Compound	Space group	Case	Theory	Remark	Result
ML ZrSe2 in contact with Rh(110)	-	-	ML-r²SCAN+rVV10 with HSE06 band edges	this method failed a lab check	electron injection barrier 0.43 eV
ZnS0.375Se0.25Te0.375–Al0.625Ga0.375As0.125Sb0.875 heterointerface on InP(001)	-	-	ML-HSE06 + SOC	this method failed a lab check	valence-band offset (first layer minus the second layer) -1.02 eV
Ti5ScC4	C2/m	(20-1) surface	ML-DFT-r2SCAN	-	E_vac − EF 3.66 eV
Sc(0001) coating on rhombohedral trifluoride-type AlF3(01−12)	-	-	ML-r²SCAN+rVV10 with HSE06 band edges	-	electron injection barrier 2.61 eV
(112)-oriented orthorhombic ZnGaAlO4 surface	Imma, no. 74	-	ML-r²SCAN+rVV10	-	surface formation energy 1.99 J/m²
TeF4	C2/c	(111) surface	ML-DFT-r2SCAN	-	VBM depth below vacuum 8.43 eV
NiTe bilayer	-	-	ML-r²SCAN+rVV10	this method failed a lab check	separation work 0.607 J/m²
La3U4Ru4	I-43d	(100) surface	ML-DFT-r2SCAN	-	E_vac − EF 2.87 eV